Surrogate-model predictions

formula	symmetry	case	functional	result
Si-I	-	Co–C defect pair (Co$_\text{i}$–C$_\text{Si}$)	surrogate HSE06	E$_{b}$ (isolated defects minus complex) for Fermi level in the middle of the gap -0.11 eV
wurtzite GaN	-	P–Ba defect pair (P$_\text{N}$–Ba$_\text{Ga}$)	ML-predicted HSE06	E$_{b}$ (isolated defects minus complex) for Fermi level at the conduction band minimum -0.29 eV
ferroelectric orthorhombic HfO$_{2}$	-	Mn–Lu defect pair (Mn$_\text{i}$–Lu$_\text{Hf}$)	surrogate HSE06	E$_{b}$ (isolated defects minus complex) for Lu$_\text{Hf}^{-1}$ + Mn$_\text{i}^{+5}$ -> (Lu$_\text{Hf}$-Mn$_\text{i}$)$^{+4}$ 1.13 eV
rutile SnO$_{2}$	No. 136	W–Ga defect pair (W$_\text{Sn}$–Ga$_\text{Sn}$)	estimated HSE06	E$_{b}$ (isolated defects minus complex) for Ga$_\text{Sn}^{-1}$ + W$_\text{Sn}^{+1}$ -> (Ga$_\text{Sn}$-W$_\text{Sn}$)$^{0}$ 0.6 eV
alpha-Al2O3	R-3c	Fe on Al's site next to La on Al's site	surrogate HSE06	E$_{b}$ (isolated defects minus complex) for Fe$_\text{Al}^{-2}$ + La$_\text{Al}^{0}$ -> (Fe$_\text{Al}$-La$_\text{Al}$)$^{-2}$ 0.44 eV
4H-SiC	-	Mg–Ga defect pair (Mg$_\text{C}$–Ga$_\text{Si}$)	surrogate HSE06	E$_{b}$ (isolated defects minus complex) for Ga$_\text{Si}^{-1}$ + Mg$_\text{C}^{+1}$ -> (Ga$_\text{Si}$-Mg$_\text{C}$)$^{0}$ 1.18 eV
HfZrO4	Pc	Sr on Hf's site next to interstitial Fe, an ordered alloy	estimated HSE06	E$_{b}$ (isolated defects minus complex) for Sr$_\text{Hf}^{-2}$ + Fe$_\text{i}^{+2}$ -> (Sr$_\text{Hf}$-Fe$_\text{i}$)$^{0}$ 1.06 eV
2H-WS2	P63/mmc	C on W's site next to interstitial H	ML-predicted HSE06	E$_{b}$ (isolated defects minus complex) for Fermi level at the conduction band minimum 2.12 eV
zinc-blende BN	-	K–I defect pair (K$_\text{i}$–I$_\text{N}$)	surrogate HSE06	E$_{b}$ (isolated defects minus complex) for I$_\text{N}^{0}$ + K$_\text{i}^{+1}$ + e⁻ -> (I$_\text{N}$-K$_\text{i}$)$^{0}$ 0.52 eV
zinc-blende InP	No. 216	S–Al defect pair (S$_\text{P}$–Al$_\text{In}$)	surrogate HSE06	E$_{b}$ (isolated defects minus complex) for Fermi level in the middle of the gap -0.06 eV
Ge-I	-	Al–Ag defect pair (Al$_\text{Ge}$–Ag$_\text{Ge}$)	surrogate HSE06	E$_{b}$ (isolated defects minus complex) for Ag$_\text{Ge}^{-1}$ + Al$_\text{Ge}^{-1}$ -> (Ag$_\text{Ge}$-Al$_\text{Ge}$)$^{-2}$ 0.2 eV
rutile GeO$_{2}$	No. 136	In–In defect pair (In$_\text{Ge}$–In$_\text{Ge}$)	surrogate HSE06	E$_{b}$ (isolated defects minus complex) for In$_\text{Ge}^{-1}$ + In$_\text{Ge}^{-1}$ -> (In$_\text{Ge}$-In$_\text{Ge}$)$^{-2}$ -0.47 eV
α-quartz SiO2	P3221	Be on Si's site next to C on O's site	ML-estimated HSE06	E$_{b}$ (isolated defects minus complex) for Be$_\text{Si}^{-1}$ + C$_\text{O}^{+2}$ -> (Be$_\text{Si}$-C$_\text{O}$)$^{+1}$ 6.59 eV
ceria (CeO2)	Fm-3m	Ag on Ce's site next to interstitial Mn	estimated HSE06	E$_{b}$ (isolated defects minus complex) for Ag$_\text{Ce}^{-1}$ + Mn$_\text{i}^{+4}$ -> (Ag$_\text{Ce}$-Mn$_\text{i}$)$^{+3}$ 2.62 eV
wurtzite AlN	No. 186	S–Fe defect pair (S$_\text{N}$–Fe$_\text{Al}$)	ML-estimated HSE06	E$_{b}$ (isolated defects minus complex) for Fermi level in the middle of the gap 0.6 eV
CuAu-type InGaAs$_{2}$	-	Zr–Ti defect pair (Zr$_\text{In}$–Ti$_\text{In}$), modeled as an ordered alloy	surrogate HSE06	E$_{b}$ (isolated defects minus complex) for Fermi level at the valence band maximum -0.27 eV